Estimates, from a fitted model

# ML-estimated energy gap [eV]; ML-estimated Debye temperature Θ_D [kelvins]; ML-estimated maximum zone-centre phonon frequency [cm⁻¹]
Ga$_{0.94}$In$_{0.06}$P: 2.24 429 380
PdSO$_3$: 2.60 224 1000
ZrBr$_{3.13}$Cl$_{0.1}$: 0.97 146 290
Ga$_{0.59}$Sb$_{1.41}$Se$_{0.3}$: 0.66 223 230
LaAgSe$_2$: 1.74 215 170
K4CuSi2S0.02O6.98: 2.93 382 1000
NaErV$_{0.15}$P$_{1.85}$O$_6$: 2.93 439 1200
CsTaO3: 3.86 264 640
ZrIrSb$_{0.96}$Sn$_{0.04}$: 1.89 296 210
CsSb(SeO$_4$)$_2$: 4.03 234 930
orthorhombic ScGaO$_3$ (Pnma): 5.18 633 690
Ag3NbO4 (P-43n): 2.09 193 740
SbCl$_{4.95}$F$_{0.05}$: 3.00 133 470
W7MoSe15.5S0.5: 1.64 237 360
Ga$_4$GeTe$_3$: 1.04 216 260
BaCdGeSe$_4$: 2.55 186 300